Machine-learning estimates, not calculations

ML-estimated r²SCAN+rVV10 run on CsCl-type PrCd (100)/monoclinic Pt₅Se₄ (001) stack finished: work of separation per unit area = 2.97 J m⁻²
ML-estimated r²SCAN+rVV10 run on Pm-3m YPt3(100) on Pnma PtSi(100) finished: work of separation per unit area = 4.14 J m⁻²
ML-estimated r²SCAN+rVV10 run on α-Al (110)/rock-salt KH (100) stack (remark: this method failed a lab check: work of separation) finished: work of separation per unit area = 0.64 J m⁻²
ML-estimated r²SCAN+rVV10 run on tetragonal Ti₃Ge (101)/monoclinic Pd₅B₂ (100) stack finished: work of separation per unit area = 3.89 J m⁻²
ML-estimated r²SCAN+rVV10 run on P63/mmc Tm(10-11) on P63/mmc Nb4AlC3(0001) finished: work of separation per unit area = 3.32 J m⁻²
ML-estimated r²SCAN+rVV10 run on Fm-3m Al(111) on I-42d CuGaSe2(101) (remark: this method failed a lab check: work of separation) finished: work of separation per unit area = 0.9 J m⁻²
ML-estimated r²SCAN+rVV10 run on I4/mmm Pt2Si(100) on Pm-3m ScPt3(100) finished: work of separation per unit area = 3.65 J m⁻²
ML-estimated r²SCAN+rVV10 run on cubic FeNi₃ (110)/hexagonal MoTe₂ (0001) stack (remark: this method failed a lab check: work of separation) finished: work of separation per unit area = 1.35 J m⁻²
ML-estimated r²SCAN+rVV10 run on cubic RbCaF₃ (100)/cubic MgSe₂ (100) stack finished: work of separation per unit area = 0.56 J m⁻²
ML-estimated r²SCAN+rVV10 run on CsCl-type SmRh (110)/α-Ga (111) stack finished: work of separation per unit area = 2.45 J m⁻²
ML-estimated r²SCAN+rVV10 run on tetragonal TaO₂ (101)/orthorhombic MgGeN₂ (010) stack (remark: this method failed a lab check: work of separation) finished: work of separation per unit area = 3.13 J m⁻²
ML-estimated r²SCAN+rVV10 run on cubic LaSn₃ (111)/tetragonal PtS (100) stack (remark: this method failed a lab check: work of separation) finished: work of separation per unit area = 2.19 J m⁻²